Machine-learning estimates, not calculations

[ML-r2SCAN+rVV10] P63/mmc Pm(0001) on Pm-3n Nb3Te(100): interfacial work of separation = 2.82 J/m^2
[ML-r2SCAN+rVV10] Fd-3m Fe3O4(100) on Fm-3m VN(100): interfacial work of separation = 2.88 J/m^2
[ML-r2SCAN+rVV10] TiSi2(021) (Cmcm)/fcc Co(100): interfacial work of separation = 4.24 J/m^2
[ML-r2SCAN+rVV10] BaPd(111)/CaHBr(001) (remark: this method failed a lab check: work of separation): interfacial work of separation = 0.3 J/m^2
[ML-r2SCAN+rVV10] Mo(110)/rock salt-structured VC(001) stack (remark: this method has passed no lab check, and failed one on pairs that react): interfacial work of separation = 4.14 J/m^2
[ML-r2SCAN+rVV10] Ta(100)/NbSe3(001): interfacial work of separation = 3.18 J/m^2
[ML-r2SCAN+rVV10] Li(100)/HoS(100): interfacial work of separation = 0.96 J/m^2
[ML-r2SCAN+rVV10] La(111)/rutile-structured MgF2(101) stack (remark: this method failed a lab check: a work of adhesion's change between two substrates): interfacial work of separation = 0.73 J/m^2
[ML-r2SCAN+rVV10] In(101) on MoN(10−11) (δ-MoN structure) (remark: this method has passed no lab check, and failed one on pairs that react): interfacial work of separation = 2.07 J/m^2
[ML-r2SCAN+rVV10] SrHg(100)/cubic CdS(110) (remark: this method failed a lab check: work of separation): interfacial work of separation = 1.91 J/m^2
[ML-r2SCAN+rVV10] In(001)/Ir(100): interfacial work of separation = 3.72 J/m^2
[ML-r2SCAN+rVV10] I4/mmm Pa(101) on Pm-3m Fe4N(100): interfacial work of separation = 4.4 J/m^2